Surrogate-model predictions

Q: What does estimated r2SCAN+rVV10 give for the TiSi2 (001) (Fddd)/rhombohedral B13C2 (0001) interface?
A: The interface separation energy is 3.5 J m⁻².

Task: estimate the estimated r2SCAN+rVV10 result for Cmcm Pd3S(111) on P21/m HfTe3(001).
Answer: interface separation energy 1.42 J m⁻²

Q: What does estimated r2SCAN+rVV10 give for the fcc Au (100)/rhombohedral B13C2 (0001) interface?
A: The interface separation energy is 2.76 J m⁻².

Q: What does estimated r2SCAN+rVV10 give for the rutile IrO2 (100)/rhombohedral RbLaSe2 (10-14) interface (remark: this method failed a lab check: work of separation)?
A: The interface separation energy is 1.43 J m⁻².